Properties predicted by machine learning for real and hypothetical materials

With ML-r2SCAN+rVV10, we obtain for ordered RbGa0.5Al0.5O2 (P-1) a hole effective mass m_p* of 8 m₀. With ML-r2SCAN+rVV10, we obtain for PbSi12N4H10Cl2 (P-1) a hole effective mass m_p* of 1.6 m₀. Calculations on AgMg3InSe5 (P1) with ML-r²SCAN yield a hole effective mass m_p* of 1.6 m₀. With ML-r²SCAN, we obtain for Ba5Ca5Si4N12 (Cc) a hole effective mass m_p* of 4 m₀. With ML-r2SCAN+U, we obtain for SnNbMoO6 (P42nm) a hole effective mass m_p* of 7 m₀. Calculations on CaPt(PO4)2 (P-3) with ML-r²SCAN yield a hole effective mass m_p* of 4 m₀. With ML-r²SCAN, we obtain for Sr6Y2Lu4O15 (P-1) a hole effective mass m_p* of 3.1 m₀. With ML-r²SCAN, we obtain for Rb2Ti2O5 (C2/m) a hole effective mass m_p* of 5 m₀. With ML-r²SCAN, we obtain for Ca3InAs3 (P63/m) a hole effective mass m_p* of 0.6 m₀. With ML-r2SCAN+U, we obtain for Ba3PdSb2O9 (P63/mmc) a hole effective mass m_p* of 4 m₀. With ML-r²SCAN, we obtain for MgZr4O9 (C2/m) a hole effective mass m_p* of 4 m₀. Calculations on CsGe2Te8IrRh2 (R3m) with ML-r2SCAN+rVV10 yield a hole effective mass m_p* of 0.9 m₀.